formula, symmetry, case, method, remark, result
"InGaN (In fraction 0.3125)–Mg0.0625Cd0.0625Zn0.875O heterointerface, pseudomorphic on Al0.75Ga0.25N(10−10)", -, -, ML-HSE06 + spin-orbit coupling, this method failed a lab check, valence-band offset (In0.3125Ga0.6875N minus Mg0.0625Cd0.0625Zn0.875O) 0.26 eV
(021) PdSnF6 surface, C2, -, ML-GGA-PBEsol, -, surface energy 0.41 J/m2
Zr6AlSb2, P-62m, (11-22) surface, ML-RPBE, -, adsorption energy of CO calculated with the RPBE functional -2.74 eV
C10H9ClN4OS, P-1, -, ML-r2SCAN+rVV10, -, electron effective mass m* 6.4 m0
SiGe2O6, P4/mnc, -, ML-r²SCAN, -, mh 1.49 m0
La4IrNSe2, P-3m1, -, ML-GGA-PBEsol, -, room-temperature resistivity 99 uOhm cm
palladium(001)/hafnium oxide (100) (polar orthorhombic hafnia type) interface, -, -, ML-r2SCAN+rVV10 with HSE06 band edges, -, φBn 2.47 eV
(01-12) Lu2ScHfRe6Ir2 surface, P3m1, -, ML-r²SCAN, -, surface energy 2.66 J/m2
Mg2CdP2, I-42d, -, ML-r²SCAN, -, static dielectric constant 14.1
non-crystalline Ge0.72Mg0.28O0.9N0.55, -, -, ML-r²SCAN, a learned potential made the glass, per-atom formation energy -1.69 eV per atom
nickel(001)/rutile-structured zinc fluoride (110) interface, -, -, ML-r2SCAN+rVV10 with HSE06 band edges, -, φBn 1.71 eV
Rb2SeS4, P21/c, -, ML-r2SCANh, without LO-TO splitting, highest phonon wavenumber at q = 0 (without LO–TO splitting) 482 cm⁻¹